Machine-learning estimates, not calculations

cubic Y2O3 (space group Ia-3), Cl at an O site next to Te substituting for O by ML-predicted HSE06 (remark: shallow levels aren't counted) => energy of the +5/+3 transition above the valence band top 0.47 eV
Hf0.5Zr0.5O2 in hafnia's polar orthorhombic form, with Hf and Zr in alternate (001) planes, nearest-neighbour configuration of the P-on-Zr substitution and substitutional Ti on the Hf site by ML-estimated HSE06 => energy gain upon P_Zr(+2) + Ti_Hf(0) → P_Zr–Ti_Hf(+2) 0.41 eV
germanium, O interstitial beside an O atom at an interstitial site by ML-predicted HSE06 => binding energy (Fermi level at mid-gap) 0.6 eV
SiGe (space group F-43m), La in interstitial configuration with charge +3, ordered zinc-blende by ML-estimated r2SCAN => energy barrier for diffusion (excluding formation) 1.59 eV
alpha-Al2O3 (space group R-3c), As_Al-Li_Al pair by ML-estimated HSE06 (remark: shallow levels aren't counted) => transition level above valence band (+3/+2) 0.06 eV
zinc-blende ZnS, V_S-N_i complex by ML-estimated HSE06 => Fermi-level-dependent binding energy at mid-gap 2.28 eV
zinc-blende GaSb, single H interstitial directly beside an extra Li atom between lattice sites by surrogate HSE06 => fixed-charge binding energy for H_i(+1) + Li_i(+1) → H_i–Li_i(+2) -0.08 eV
tetragonal SrTiO3, Ag_Sr-Sn_Sr complex by surrogate HSE06 (remark: shallow levels aren't counted) => thermodynamic +1/-1 level above the valence band 2.67 eV
crystalline InGaZnO4, with Ga and Zn ordered in rows, W in place of one Ga atom next to an Y_Zn substitution by ML-estimated HSE06 (remark: shallow levels aren't counted) => energy of the +3/+2 transition below the conduction band bottom 0.73 eV
2H-MoS2, extra, interstitial F atom beside C replacing a S atom by estimated HSE06 => binding energy associated with C_S(-1) + F_i(-1) → C_S–F_i(-2) -0.03 eV
HfO2 (space group Pca21), Be on Hf's site next to Hf on O's site by ML-predicted HSE06 => binding energy (positive if they attract) (Fermi level at the conduction band's bottom) 0.84 eV
beta-silicon carbide, substitutional S impurity at the C site complexed with a substitutional vanadium impurity at the C site by surrogate HSE06 => binding energy of the complex ((S_C–vanadium_C)••• formed from S_C•• + vanadium_C•, energy cost of separating the pair) -0.65 eV